# Machine-learning estimates for known or invented materials (not simulated directly)

ML-r²SCAN+rVV10 with HSE06 band edges predicts that a Pt$_{2}$B (0001) contact to RuSi (110) (remark: this method failed a lab check) has an n-type Schottky barrier of 0.5 eV.
ML-r²SCAN+rVV10 with HSE06 band edges gives P42/mnm TaO2(100) on P-4m2 InGaSb2(100) [zincblende (110)] (remark: this method failed a lab check) an n-type Schottky barrier of 0.0 eV.
ML-r²SCAN+rVV10 with HSE06 band edges gives a LaH$_{2}$ (110) contact to AlN (11$\bar{2}$0) (remark: this method failed a lab check) an n-type Schottky barrier of 2.2 eV.
ML-r²SCAN+rVV10 with HSE06 band edges predicts that a La$_{2}$BiO$_{2}$ (103) contact to K$_{2}$S$_{3}$ (100) (remark: this method failed a lab check) has an n-type Schottky barrier of 0.9 eV.
ML-r²SCAN+rVV10 with HSE06 band edges predicts that Pa-3 CoS2(100) on P21/c Ca3WO6(001) (remark: this method failed a lab check) has an n-type Schottky barrier of 1.6 eV.
ML-r²SCAN+rVV10 with HSE06 band edges predicts that Fm-3m CoSi2(111) on I4/mmm BaO2(110), fit 3 (remark: this method failed a lab check) has an n-type Schottky barrier of 1.8 eV.
ML-r²SCAN+rVV10 with HSE06 band edges gives a CuSe$_{2}$ (010) contact to BaO (100), coincidence cell 2 (remark: this method failed a lab check) an n-type Schottky barrier of 2.7 eV.
ML-r²SCAN+rVV10 with HSE06 band edges predicts that P63/mmc Ti3Al(0001) on Pca21 ZrO2(110), fit 3 (remark: this method failed a lab check) has an n-type Schottky barrier of 1.0 eV.
ML-r²SCAN+rVV10 with HSE06 band edges gives a Rh (110) contact to ScN (100) (remark: this method failed a lab check) an n-type Schottky barrier of 0.2 eV.
ML-r²SCAN+rVV10 with HSE06 band edges gives an Au (110) contact to SrN$_{2}$O$_{6}$ (111) (remark: this method failed a lab check) an n-type Schottky barrier of 0.9 eV.
ML-r²SCAN+rVV10 with HSE06 band edges gives a Fe (110) contact to CdBr$_{2}$ (0001) [4H polytype], coincidence cell 2 (remark: this method failed a lab check) an n-type Schottky barrier of 0.3 eV.
ML-r²SCAN+rVV10 with HSE06 band edges predicts that a CuAu (001) contact to cubic LaAlO$_{3}$ (110) (remark: this method failed a lab check) has an n-type Schottky barrier of 1.0 eV.
ML-r²SCAN+rVV10 with HSE06 band edges gives a Ni$_{3}$Sn$_{4}$ (001) contact to SrHfO$_{3}$ (001) (remark: this method failed a lab check) an n-type Schottky barrier of 2.0 eV.
ML-r²SCAN+rVV10 with HSE06 band edges gives a NbP (101) contact to Zn$_{2}$SnO$_{4}$ (010) [spinel (110)] (remark: this method failed a lab check) an n-type Schottky barrier of 0.1 eV.
ML-r²SCAN+rVV10 with HSE06 band edges gives Cmcm BaPd(010) on Pna21 MgSiN2(010) (remark: this method failed a lab check) an n-type Schottky barrier of 2.7 eV.
ML-r²SCAN+rVV10 with HSE06 band edges predicts that a TiAl$_{3}$ (101) contact to Ca$_{4}$As$_{2}$O (001) (remark: this method failed a lab check) has an n-type Schottky barrier of 0.3 eV.